# Machine-learning estimates

crystal & symmetry & functional & remark & result \\
\hline
Ba7Ta16VI2O53 & Pc & ML-r2SCAN & - & ΔEf -2.98 eV/atom \\
bilayer CoS & - & ML-r2SCAN+rVV10 & this method failed a lab check & separation energy per unit area 0.412 J/m2 \\
K5Al3F14 & P4/mnc & ML-r2SCAN & - & effective mass (holes) 16.9 mₑ \\
Al0.375In0.625Sb/AlSb heterojunction, (001) orientation, at the in-plane lattice constant of GaSb & - & ML-HSE06 + SOC & this method failed a lab check & conduction-band edge of AlSb above that of In0.625Al0.375Sb 0.20 eV \\